Neural-network predictions for real and hypothetical materials (not calculations):

| crystal | symmetry | system | functional | remark | result |
|---|---|---|---|---|---|
| monoclinic GaAlO3 | C2/m | substitutional magnesium on the aluminum site (Mg(Al)), in the growth environment that most promotes this defect | ML-r2SCAN with HSE06 band edges | further charges may be stable | E_form (EF at midgap) 0.7 eV |
| monoclinic RbCu(SO4)2 | P2_1 | - | ML-DFT (r2SCAN) | - | effective mass of holes 10 m_e |
| BaTiO3/LaScO3 on KTaO3(001) | - | - | an ML model of a dielectric-dependent hybrid with spin–orbit coupling | this method failed a lab check | band offset CBM(LaScO3) − CBM(BaTiO3) 2.8 eV |
| cubic Zr6NbIn (3 1 2) surface | Pm-3 | - | ML-DFT (r2SCAN) | - | E_vac − EF 3.5 eV |
| orthorhombic Y2Ga2In | Immm | - | ML-DFT (r2SCAN) | - | bulk modulus B 73 GPa |
| glassy Ge4Si17Te63Se16 | - | - | an ML model of a learned potential | - | density 4.6 g/cm³ |
| monoclinic Rb2Na4Al2GaAs5 | P2_1 | - | ML-r2SCAN+rVV10 | - | estimated band gap 1.4 eV |
| W(110) on Ta2O5(111) (B-type pentoxide structure) | - | - | ML-r2SCAN+rVV10 | this method failed a lab check | separation work 1.8 J/m^2 |